{"compound": "Co5Si2N", "space_group": "I4/mcm", "system": "(101) surface", "method": "ML-DFT-r2SCAN", "E_vac − E_F [eV]": 4.7}
{"compound": "Ca2TlGe3Ir6Rh6", "space_group": "P-4m2", "method": "ML-DFT-r2SCAN", "ΔH_f [eV atom⁻¹]": -0.3}
{"compound": "amorphous Sb39Ga4Si12Se45", "method": "ML-r²SCAN+D3", "remark": "a learned potential made the glass", "estimated band gap (tail states excluded) [eV]": 1.3}
{"compound": "amorphous Si0.68Ti0.32O1.15N0.567", "method": "ML-DFT-r2SCAN", "remark": "a learned potential made the glass", "estimated band gap including tail states [eV]": 2.0}
{"compound": "BaS3", "space_group": "P-421m", "system": "interstitial H", "method": "ML-DFT-HSE06", "remark": "further charges may be stable", "(0/−) acceptor level above the valence band [eV]": 1.1}
{"compound": "amorphous Sn0.8La0.2O1.9 on monolayer WS2", "method": "ML-r²SCAN with hybrid band edges", "remark": "a learned potential made the glass; this method failed a lab check", "conduction-band offset ΔE_c (Sn0.8La0.2O1.9 relative to WS2) [eV]": -0.9}
{"compound": "Si3Sb4O12", "space_group": "I-43d", "system": "Si/Sb site exchange, charge: 0", "method": "ML-DFT-r2SCAN", "E_f (close antisite pair) [eV]": 4.0}
{"compound": "Se13H12N4Ga", "space_group": "Cc", "method": "ML-r²SCAN+rVV10", "estimated band-gap energy [eV]": 0.8}
{"compound": "junction between PbSn0.5Ti0.5O3 and YGa0.5In0.5O3 on a (001) Sr0.5Pb0.5Ti0.75Ge0.25O3 substrate", "method": "an ML model of a dielectric-dependent hybrid + spin-orbit coupling", "remark": "this method failed a lab check", "conduction band step from PbSn0.5Ti0.5O3 to YGa0.5In0.5O3 [eV]": 1.4}
{"compound": "LiVFeGe", "space_group": "F-43m", "system": "Fe/Li site exchange, charge: 0", "method": "ML-DFT-r2SCAN", "E_f (close antisite pair) [eV]": 0.9}
{"compound": "Li3PaAg2S5", "space_group": "P2/m", "method": "ML-DFT-r2SCAN", "modulus of rigidity [GPa]": 19}
{"compound": "IrTe2–1L ZrS3 interface", "method": "ML-r²SCAN+rVV10 with HSE06 band edges", "remark": "this method failed a lab check", "Schottky barrier to the conduction band [eV]": 0.4}
{"compound": "Zn2GaO2N", "space_group": "Cmc2_1", "system": "H at an interstitial site", "method": "ML-r²SCAN with HSE06 band edges", "remark": "further charges may be stable", "(+/0) donor level above the valence band [eV]": 2.6}
{"compound": "MnRhP2", "space_group": "Pmm2", "method": "ML-r²SCAN+rVV10", "remark": "without LO-TO splitting", "highest Γ-point phonon frequency [1/cm]": 417}
{"compound": "Ti3Nb on amorphous Al2O3, with 2 O/nm² at the interface", "method": "ML-DFT-r2SCAN", "remark": "a learned potential made the glass; this method failed a lab check", "Φ_m,eff [eV]": 3.8}
{"compound": "Ba2SiBi2", "space_group": "P21/c", "method": "ML-DFT-HSE06", "estimated band-gap energy [eV]": 0.7}